{"compound": "B4Ca5I2O12Si", "space_group": "R3c, No. 161", "method": "ML-r2SCAN", "high-frequency dielectric constant ε_∞": 3.15}
{"compound": "tantalum(110)–cadmium fluoride (111) interface", "method": "ML-r²SCAN+rVV10 with HSE06 band edges", "n-type barrier height [eV]": 0.19}
{"compound": "amorphous 90.1WO3·9.9Bi2O3", "method": "ML-r²SCAN+rVV10", "remark": "a learned potential made the glass", "density [g/cc]": 5.98}
{"compound": "AsH8N3O2", "space_group": "P-4m2, No. 115", "method": "ML-r²SCAN+rVV10", "hole mass [m_e]": 5.1}
{"compound": "CoGaNd3Te7", "space_group": "P63, No. 173", "method": "ML-r2SCAN", "hole mass [m_e]": 1.27}
{"compound": "amorphous Al77Si23 oxynitride with 45% N", "method": "ML-r²SCAN+rVV10", "remark": "a learned potential made the glass", "density [g/cc]": 3.06}
{"compound": "amorphous Ge8Y10As8Te74", "method": "ML-r²SCAN+rVV10", "remark": "a learned potential made the glass", "formation energy per atom [eV/atom]": -0.10}
{"compound": "CTeTlY", "space_group": "C2/c, No. 15", "method": "ML-r2SCAN", "remark": "without LO-TO splitting", "highest phonon wavenumber at q = 0 (without LO–TO splitting) [cm⁻¹]": 1107}